Estimated by a model fitted to DFT

ML-predicted r2SCAN+rVV10 predicts that tetragonal HfH2(112) deposited on orthorhombic RuB2(001) has a work of separation (WoS) of 3.29 J/m2.
ML-predicted r2SCAN+rVV10 gives P-3m1 Zr5Te6(10-10) on P-3m1 Pd3P2S8(0001) (remark: this method failed a lab check: work of separation) a work of separation (WoS) of 0.86 J/m2.
ML-predicted r2SCAN+rVV10 predicts that delafossite PtCoO2(01-12) deposited on cubic PbS(110) (remark: this method failed a lab check: work of separation) has a work of separation (WoS) of 1.15 J/m2.
ML-predicted r2SCAN+rVV10 gives fcc Au(111) deposited on cubic Ag2O(100) (remark: this method failed a lab check: work of separation) a work of separation (WoS) of 1.66 J/m2.
ML-predicted r2SCAN+rVV10 predicts that AuCu3-type TmIn3(110) deposited on orthorhombic Au2O3(010) (remark: this method failed a lab check: work of separation) has a work of separation (WoS) of 4.14 J/m2.
ML-predicted r2SCAN+rVV10 predicts that β-NaN3(11-20) deposited on orthorhombic SrZnO2(001) has a work of separation (WoS) of 0.96 J/m2.
ML-predicted r2SCAN+rVV10 predicts that Fm-3m Cu(111) on Im-3m Cr(100) has a work of separation (WoS) of 2.95 J/m2.
ML-predicted r2SCAN+rVV10 predicts that Nb(110) on NbB(010) (CrB structure) (remark: this method has passed no lab check, and failed one on pairs that react) has an interfacial cleavage energy of 4.44 J/m2.
ML-predicted r2SCAN+rVV10 predicts that R-3m LiRhO2(0001) on P-3m1 Ba5Ta4O15(0001) has a work of separation (WoS) of 2.05 J/m2.
ML-predicted r2SCAN+rVV10 gives 4H SiC(11-20) on P2/c YTaO4(001) a work of separation (WoS) of 2.85 J/m2.
ML-predicted r2SCAN+rVV10 gives hexagonal WC(11-20) deposited on orthorhombic SrSn(010) a work of separation (WoS) of 2.24 J/m2.
ML-predicted r2SCAN+rVV10 predicts that La2SiO5(−101) with a Ca(111) overlayer (remark: this method failed a lab check: a work of adhesion's change between two substrates) has an interfacial cleavage energy of 1.01 J/m2.
ML-predicted r2SCAN+rVV10 predicts that bcc W(110) deposited on cubic LuRh2(100) has a work of separation (WoS) of 4.72 J/m2.
ML-predicted r2SCAN+rVV10 predicts that orthorhombic InGaN2(010) [wurtzite (10-10)] deposited on tetragonal CaO2(001) has a work of separation (WoS) of 1.01 J/m2.
ML-predicted r2SCAN+rVV10 predicts that Fm-3m Au(100) on Pm-3m MgAu(100) has a work of separation (WoS) of 2.83 J/m2.
ML-predicted r2SCAN+rVV10 predicts that cubic MgPd(111) deposited on fcc Cu(100) has a work of separation (WoS) of 2.84 J/m2.
ML-predicted r2SCAN+rVV10 gives YSi(111) with an Al(001) overlayer (remark: this method has passed no lab check, and failed one on pairs that react) an interfacial cleavage energy of 1.89 J/m2.
ML-predicted r2SCAN+rVV10 predicts that Cmcm CaAg(001) on Fm-3m La(100) has a work of separation (WoS) of 1.56 J/m2.
ML-predicted r2SCAN+rVV10 predicts that tetragonal WSi2(101) deposited on antifluorite Rh2P(100) has a work of separation (WoS) of 4.97 J/m2.
ML-predicted r2SCAN+rVV10 predicts that cubic ZrMo2(110) deposited on rhombohedral MnTiO3(10-14) (remark: this method failed a lab check: work of separation) has a work of separation (WoS) of 2.94 J/m2.
ML-predicted r2SCAN+rVV10 predicts that C15 YPt2(110) deposited on cubic NbRuSb(110) (remark: this method failed a lab check: work of separation) has a work of separation (WoS) of 2.82 J/m2.
ML-predicted r2SCAN+rVV10 gives cubic BaMoO3(100) deposited on monoclinic As2Te3(001) (remark: this method failed a lab check: work of separation) a work of separation (WoS) of 0.91 J/m2.
ML-predicted r2SCAN+rVV10 gives orthorhombic BaAg2(011) deposited on rhombohedral Zr3O(11-23) a work of separation (WoS) of 1.92 J/m2.
ML-predicted r2SCAN+rVV10 gives Fd-3m MgCu2(111) on Cmcm TaB(001) a work of separation (WoS) of 3.86 J/m2.